Estimates, from a fitted model

For each compound: ML-estimated band gap E_g [electron volts]; ML-estimated atomic volume [Å³]; ML-estimated bulk modulus [GPa]
CH5N2SnCl3: 3.42 15.35 11.2
scandium chromium aluminum oxide (ScCr0.25Al0.75O3): 4.15 9.99 213
strontium gadolinium chromium telluride (Sr2GdCrTe5) (Cmc21, #36): 0.70 31.2 37.9
strontium europium zinc oxide (SrEu2ZnO5) (I4/mcm, #140): 3.16 13.69 124
Dy3Si0.12Ge1.88Cl3O7: 5.14 16.31 89
Yb2CdS3.88Au0.12: 2.33 24.3 73
MnSe1.5S0.5: 1.56 21.0 55
Ce(ErS2)3: 1.48 23.0 80
Sb2WO2.4Se3.6: 1.13 21.5 34.0
bismuth lanthanum tin fluoride (Bi0.01La0.99SnF7): 7.08 15.85 43.3
K0.8Rb1.2CeBr5: 3.33 36.9 15.4
barium aluminum sulfide (BaAl2S4): 5.01 25.1 37.6
TiC2(SN)2: 2.28 17.84 15.6
LiGa0.42In0.58Te2: 1.80 30.7 29.4
cesium zinc telluride (Cs2Zn2Te3): 2.62 37.5 19.4
ordered CaMo0.5W0.5O3: 0.62 11.88 170
Na1.72K0.08Se: 2.44 26.0 26.9
ErB(PO4)2: 8.32 11.55 101
Ti4Gd2O11: 3.51 11.83 157
Tl2SnTe3: 0.34 33.1 19.4
sodium zinc bromide (Na3ZnBr5) (I4/mcm, #140): 5.31 28.3 16.0
Sr2Ni0.64Zn0.36SeO6: 3.70 12.55 116
K2.97Rb0.03SbSe3: 2.20 33.7 15.5
KEuS1.88Te0.12: 1.68 27.3 39.8
ZnAg2GeS4: 2.54 21.4 62
Te0.5S0.5: 1.38 27.7 17.0
Sn9BiI3F18: 3.08 20.8 20.9
terbium potassium oxide (TbKO2): 5.42 16.37 85
dysprosium lutetium iron oxide (Dy0.6Lu0.4FeO3): 1.86 11.35 179
AlNiCl5: 3.57 22.9 18.1
CsAlSe2: 3.70 33.7 15.8
cesium magnesium vanadium oxide (CsMgV3O9): 2.73 16.10 49.1